Surrogate-model predictions

With ML-r2SCAN+rVV10, we obtain for hexagonal TaB2(0001) grown on orthorhombic Cu3Ge(001) an interface separation energy of 3.98 J m-2.

Calculations on hexagonal Ti(10-10) grown on orthorhombic Cu2SnTe3(010) with ML-r2SCAN+rVV10 yield an interface separation energy of 2.81 J m-2.

With ML-r2SCAN+rVV10, we obtain for tetragonal AgInS2(101) grown on cubic CdSe(100) an interface separation energy of 0.56 J m-2.

With ML-r2SCAN+rVV10, we obtain for rhombohedral Bi3Se4(0001) grown on rhombohedral CuInO2(11-20) (remark: this method failed a lab check: work of separation) an interface separation energy of 0.53 J m-2.

With ML-r2SCAN+rVV10, we obtain for rhombohedral RbLaS2(0001) grown on orthorhombic Au2O3(110) an interface separation energy of 1.32 J m-2.

With ML-r2SCAN+rVV10, we obtain for a film of Rh(001) on Mo-terminated MoB2(0001) (rhombohedral MoB2 structure) (remark: this method has passed no lab check, and failed one on pairs that react) a work of interfacial separation per unit area of 6.06 J m-2.

Calculations on tetragonal MoSi2(001) grown on TaN(11-20) (P-6m2) with ML-r2SCAN+rVV10 yield an interface separation energy of 3.27 J m-2.

With ML-r2SCAN+rVV10, we obtain for Fm-3m HfN(100) on Pnma Ca3SiO(100) (remark: this method failed a lab check: work of separation) an interface separation energy of 0.82 J m-2.

With ML-r2SCAN+rVV10, we obtain for cubic ZnGa2O4(110) grown on tetragonal InGaAs2(100) [zincblende (110)] an interface separation energy of 1.17 J m-2.

Calculations on cubic LaSn3(100) grown on fcc Au(111) with ML-r2SCAN+rVV10 yield an interface separation energy of 2.07 J m-2.

With ML-r2SCAN+rVV10, we obtain for P3m1 CuScS2(11-20) on Imma MgB7(011) an interface separation energy of 1.86 J m-2.

Calculations on bcc W(111) grown on rock-salt NdTe(100) with ML-r2SCAN+rVV10 yield an interface separation energy of 2.2 J m-2.

With ML-r2SCAN+rVV10, we obtain for Pnma Ni2Si(001) on Fm-3m PbSe(110) (remark: this method failed a lab check: work of separation) an interface separation energy of 1.53 J m-2.

With ML-r2SCAN+rVV10, we obtain for I-42d CuInSe2(101) on Ibam Ba2ZnSb2(011) an interface separation energy of 0.81 J m-2.

With ML-r2SCAN+rVV10, we obtain for tetragonal Sn(101) grown on trigonal MgAl2C2(0001) (remark: this method failed a lab check: work of separation) an interface separation energy of 1 J m-2.

Calculations on Pm-3m ErMg(110) on Pm-3m RbCaF3(110) with ML-r2SCAN+rVV10 (remark: this method failed a lab check: work of separation) yield an interface separation energy of 1.06 J m-2.